These calculated values have been blurred a little, so none is exact.

The approximate r²SCAN prediction for the segregation energy (from the interior of GaN) of substitutional Mn on the Ga or In site at the In₀.₂₅Ga₀.₇₅N/GaN(0001) heterointerface (2.85×10¹⁴/cm²) (remark: a nearly equal site gives another shift) is about -0.08 eV.
For substitutional C on the As or P site at the In₀.₅Al₀.₅As/InP(001) heterointerface (0.72×10¹⁴/cm²), we find the approximate r²SCAN segregation energy (from the interior of InP) to be about -0.37 eV.
Here the segregation energy (from the interior of GaP) for the GaP/Si(001) interface containing O interstitials (1.69×10¹⁴/cm²) is given by approximate r²SCAN as about -1.61 eV.
In the case of Se in place of Ge or Si at the interface of Si on Si0.75Ge0.25(001) (0.83×10¹⁴ per cm²) (remark: the alloy is an ordered stand-in), the segregation energy (from the interior of Si0.75Ge0.25) from approximate r²SCAN is -0.04 eV.
Next is antimony substituted for arsenic at the interface of AlAs grown on GaAs(001) (1.56×10¹⁴/cm²), where approximate HSE06 puts the segregation energy (from the interior of GaAs) at about -0.07 eV.
Method: approximate r²SCAN; property: segregation energy (from the interior of Si0.5Ge0.5); structure: the Si₀.₅Ge₀.₅/Si(110) interface containing Li interstitials (0.6×10¹⁴/cm²) (remark: the alloy is an ordered stand-in); value: about 0.0 eV.
For the segregation energy (from the interior of GaAs) of Cd in place of Ga or In at the interface of In0.5Ga0.5P on GaAs(001) (1.56×10¹⁴ per cm²), approximate r²SCAN yields about -0.11 eV.
For Mg replacing Ge or Si at the interface between Ge and the Si(110) substrate (1.59×10¹⁴/cm²), approximate r²SCAN gives the segregation energy (from the interior of Ge) as 0.05 eV.
In this work, the segregation energy (from the interior of Si0.5Ge0.5) for Te in place of Ge or Si at the interface of Si0.5Ge0.5 on Si(111) (1.95×10¹⁴ per cm²) (remark: the alloy is an ordered stand-in) at the approximate HSE06 level is -0.10 eV.
